Neural-network predictions for real and hypothetical materials (not first-principles results)

Compound, Theory, Valence offset (film less substrate) [eV]
F-43m BeSe(110) on Fm-3m RbI(100), ML-r2SCAN+rVV10 with HSE06 band edges, 0.2
CuAlSe2(101) (I-42d)/MgAl2Se4(0001) (R-3m) heterojunction, ML-r2SCAN+rVV10 with HSE06 band edges, -0.4
Xe(111) (Fm-3m)/InGaSb2(100) (P-4m2) [zincblende (110)] heterojunction, ML-r2SCAN+rVV10 with HSE06 band edges, -3.8
LiO(0001) (P63/mmc)/HfO2(010) (Pbca) heterojunction, ML-r2SCAN+rVV10 with HSE06 band edges, 2.1
WSe2(0001) (P63/mmc)/AgAlSe2(110) (I-42d) heterojunction, ML-r2SCAN+rVV10 with HSE06 band edges, 1.2
MoS2(0001) (P63/mmc)/Ca3WO6(010) (P21/c) heterojunction, ML-r2SCAN+rVV10 with HSE06 band edges, 1.9
Pmc21 InGaN2(100) [wurtzite (11-20)] on Pnma BaH2(100), ML-r2SCAN+rVV10 with HSE06 band edges, 0.9
HfSe3(101) (P21/m)/C(111) (Fd-3m) heterojunction, ML-r2SCAN+rVV10 with HSE06 band edges, 1.5